According to ML-r²SCAN, Na2KCuTe2 [Ibam] has an estimated SOC-corrected minimum direct gap of 1.56 eV. According to ML-r2SCAN+rVV10 shifted to the HSE06 gap, La₃H₇Br₂IO₂Pb [P2₁/c] has an E_onset (direct absorption, α = 10/μm) of 3.86 eV.